1. Co7Al8 [P4/mmm]: ML-DFT-r2SCAN enthalpy of formation -0.51 eV per atom
2. Y3BiGe7 [Cmcm]: ML-DFT-r2SCAN enthalpy of formation -0.48 eV per atom